# Learned estimates of DFT results for possibly hypothetical materials (not calculations)

GaAg₂BO₄(011̄) surface (space group P1, #1) / ML-r2SCAN meta-GGA / ionization energy 5.6 eV
TiCa₂Se₄(010) surface (space group P2/c, #13) / ML-r2SCAN meta-GGA / ionization energy 5.4 eV